Machine-learning estimates for possibly hypothetical materials:

Calculations on triclinic Bi3Na6SbTe8 (P-1) with ML-r²SCAN yield a ΔEf of -0.7 eV atom⁻¹.
Calculations on the Al0.125Ga0.875As0.75P0.25/AlAs1−xPx (x = 0.1875) heterojunction (substrate: GaAs(001)) with ML-HSE06 with spin–orbit coupling (remark: this method failed a lab check) yield a conduction band lineup (second layer measured from the first layer) of -0.2 eV.
Calculations on the (11-1) surface of Cs3SiTe3 (C2/c) with ML-r²SCAN yield an IP of 3.5 eV.
Calculations on Se78Ge13Si9 glass with ML-r2SCAN+D3 (remark: a learned potential made the glass) yield a formation energy per atom of -0.2 eV atom⁻¹.
With ML-r²SCAN, we obtain for a V_Ga^{0} center in hexagonal GaKH3 (P-62m) (μ_Ga at the Ga-rich limit) an energy of formation of 1.5 eV.
With ML-r²SCAN, we obtain for SiO2/HfO2 (amorphous, oxide dipole layer with Be/U = 75/25) (remark: a learned potential made the glass; this method failed a lab check; the HfO2 is largely crystalline) a ΔVt of 0.04 V.
Calculations on orthorhombic Bi3Sc9HfC2O24 (I222) with ML-r2SCAN+rVV10 yield a ΔEf of -3.0 eV atom⁻¹.
Calculations on InAlTeSi (P3m1) with ML-r2SCAN and r2SCAN+rVV10 yield a static dielectric constant ε0 of 12.